intermetallic Mo15Co in #189
functional: ML-r2SCAN
B_0: 268 GPa

Sr2InO3F in #129, substitutional tin impurity at the indium site
functional: ML-DD-RSH-CAM
remark: further charges may be stable
acceptor ionization energy (0/-): 4.69 eV

Sc2CuMg in Fm-3m, neutral Cu vacancy, Cu-rich
functional: ML-r2SCAN
E_form: 1.12 eV

intermetallic Sc3Hf2Zn3 in #62
functional: ML-r2SCAN+rVV10
modulus of rigidity: 46.4 GPa

HfTi7O16 (hafnium titanium oxide) in #111
functional: ML-HSE06
formation enthalpy: -3.24 eV atom⁻¹

intermetallic HfBe13 in #226
functional: ML-r2SCAN
modulus of rigidity: 146 GPa

intermetallic NiPd7Be8 in #221
functional: ML-r2SCAN
predicted bandgap: 0.00 eV

AgMg2InS4 in I-42m, S vacancy, in the growth that favours it most
functional: ML-r2SCAN with HSE06 band edges
remark: further charges may be stable
E_form (E_F at midgap): 2.38 eV